Properties predicted by machine learning for materials that may not exist (not calculations)

AgYTe2 (P-42_1m), silver vacancy (V_Ag); ML-HSE06 (remark: further charges may be stable); (0/-1) thermodynamic transition level above the valence band edge 0.0 eV
C15H14N4Pd6 (Pca2_1); ML-r2SCAN+rVV10; enthalpy of formation 0.0 eV per atom